Note: every value here is a machine-learned estimate of the named method's result; none was calculated or measured. Some random noise has been added.

When a pair made of substitutional lanthanum and substitutional tellurium (La<sub>Ge</sub>–Te<sub>Ge</sub>) in α-Ge is treated with ML-HSE, the complex binding energy for neutral pair from neutral constituents (isolated defects minus complex) is 2.2 eV.
The ML-r²SCAN result for the segregation energy (negative when the best interface site is more stable than a site inside the semiconductor) of Mg on SiGe(110) with the Te_Si substitutional defect at the interface (remark: an idealized interface) is -1.8 eV.
[ML-HSE] The binding energy (separated minus paired, all defects neutral) for a single Zr adatom immediately neighbouring an added Ta atom on top of the layer in 1L-MoTe2 is 2.3 eV.
This section concerns Os(0001)/MoN(10-10) with O impurities at 1.2e15 cm⁻² between film and substrate (remark: not checked against measurements), whose relaxed separation energy per unit area in ML-r²SCAN is 1.02 J m⁻².
Note that the ML-HSE binding energy of the complex (> 0 is attractive) for neutral defects for the vacancy–Nb complex (V_{O}–Nb_{La}) in rhombohedral AlLaO3 is 0.9 eV.
When an interface holding 3/4 ML of H between Os(0001) and B-terminated NbB2(0001) (remark: this method has passed no lab check, and failed one on pairs that react) is treated with ML-r2SCAN+rVV10, the relaxed separation work (lower of the values for leaving the impurity on the film or on the substrate) is about 1.8 J m⁻².
For the relaxed work of separation of Pt(001) on WO3(010) with 10.8 B atoms per square nanometre trapped beneath the film (remark: this method failed a lab check: a work of adhesion's change between two substrates), ML-r2SCAN+rVV10 yields 1.2 J m⁻².
Modelling the Cu–Hf complex (Cu_Ge–Hf_Ge) in Ge with ML-HSE, one finds that the complex binding energy (neutral defects, positive if bound) is 0.9 eV.
Next is Al on In's site next to W on In's site in bixbyite In2O3 (Ia-3), where ML-HSE puts the binding energy (positive if they attract) (between neutral defects) at about 0.2 eV.
The ML-HSE functional places the E$_{bind}$ (neutral defects, positive = bound) for nitrogen replacing antimony paired with silver at an interstitial site ($\mathrm{N_{Sb}}$–$\mathrm{Ag_{i}}$) in gallium antimonide (GaSb) at about 1.1 eV.
With the ML-HSE functional, the binding energy (cost of moving the two defects far apart, all species neutral) for the nearest-neighbour pair of the S adatom and a single Sb atom replacing Mo in 1L-MoS2 works out to 0.8 eV.
[ML-HSE] The binding energy (positive if they attract) (between neutral defects) for Mn on Al's site next to Sn on Al's site in theta-Al2O3 (C2/m) is about 1.3 eV.
ML-r2SCAN+rVV10 puts the relaxed adhesion energy (work per area to split the interface, minimized over which surface keeps the impurity) for TiO2-terminated SrTiO3(001) covered first with H at a dose of 1.3e15 cm^-2 and then with Pb(001) (remark: this method failed a lab check: a work of adhesion's change between two substrates) at 0.30 J m⁻².
ML-r2SCAN+rVV10 separation energy per unit area (after relaxation, impurity kept on the side that minimizes the energy) for an overlayer of Sb(0001) on Ta2Si(101) with 8.2e14 atoms/cm² of S at the buried interface (remark: this method has passed no lab check, and failed one on pairs that react): 0.4 J m⁻².
Going by ML-HSE, the complex binding energy (neutral pair from neutral constituents, positive if bound) for interstitial Fe paired with Sn-site P (Fe<sub>i</sub>–P<sub>Sn</sub>) in α-SnO should be 1.50 eV.
